These calculated values have been blurred a little, so none is exact.

The table lists the approximate HSE06 binding energy for Cd(Ga)× + Sn(Ga)• -> (Cd(Ga)-Sn(Ga))• (> 0 is attractive) for a tin–cadmium defect pair (Sn(Ga)–Cd(Ga)) in GaN as about 0.1 eV.
The approximate HSE06 result for the binding energy for C(Si)• + Ti(Si)× -> (C(Si)-Ti(Si))• (> 0 is attractive) of a titanium–carbon defect pair (Ti(Si)–C(Si)) in β-Si3N4 is 0.83 eV.
Within approximate PBE0, the binding energy for W(Hf)′′ + Vac(O)× -> (W(Hf)-Vac(O))′′ (> 0 is attractive) for a vacancy–tungsten defect pair (Vac(O)–W(Hf)) in ordered Hf0.5Zr0.5O2 (Pc, chemically ordered alloy) comes to about 1.67 eV.
At the approximate r2SCAN level, the binding energy for F(O)′ + Zn(Al)′ -> (F(O)-Zn(Al))′′ (> 0 is attractive) for a zinc–fluorine defect pair (Zn(Al)–F(O)) in α-Al2O3 (R-3c) is 1.1 eV.
Approximate HSE06 puts the binding energy for EF at midgap (> 0 is attractive) for N on O's site next to Sn on Ga's site in InGaZnO4 (P2/m, an ordered alloy) at about 0.44 eV.
